{"compound": "B₀.₇₅Ti₀.₂₅O₁.₆₃ glass", "method": "ML-r2SCAN+rVV10", "remark": "a learned potential made the glass", "mean coordination of the cations": 3.6}